Estimates for ideal, clean interfaces

indium vanadate (011) (Cmcm) on top of magnesium germanium nitride (010) (Pna2₁) / ML-r2SCAN+rVV10 / interfacial work of separation: 1.51 J/m2
alumina (100) (C2/m) on top of AlInAs₂ (112) (P4̄m2) [zincblende (110)] / ML-r2SCAN+rVV10 / interfacial work of separation: 0.38 J/m2